Estimates, from a fitted model

ML-estimated volume per atom [Å³]:
CuBiTe2 28.4
GaH8N2F5 8.01
Nb0.74Ti0.26Se2 21.4
CaRh6Sb4 17.73
Te6H10O4GdF 16.79
DySiAu 19.79
RbAgBiF8 16.40
FNbO3Zn (P-1) 12.43
DyCd6 22.4
Eu3VS3O4 16.16
TaI4F 34.7
MgErSb (F-43m) 25.3
ZnFe0.9Ga1.1O4 10.56
LaSc4Cu3O12 10.99
P4Ag2O11 12.87
RbTa3CuBr9 27.7
KBiS6F2 22.8
Ba3Cr2Pd3Br18 30.1
Sr3FeZn5 24.1
SrZnSi 24.2
NdNbGe 21.9
MgBiC3O3 15.38
K2BiI3F2 31.8
Pb2F2Fe2OS2 16.85